| crystal | space group | method | remark | result |
|---|---|---|---|---|
| Fm-3m Pt(111) on P63/mmc SrCuAs(0001) | - | ML-r²SCAN+rVV10 with HSE06 band edges | this method failed a lab check | Ec − EF at the interface 0.8 eV |
| C2H8INIn | P21/c, No. 14 | ML-r²SCAN+rVV10 | - | enthalpy of formation -0.3 eV/atom |
| amorphous Y58Mg22Ti20 oxide | - | ML-r²SCAN | a learned potential made the glass | static relative permittivity 19 |
| interface between Pb(111) and LiTaO3(10−10) | - | ML-r²SCAN+rVV10 with HSE06 band edges | - | Ec − EF at the interface 1.1 eV |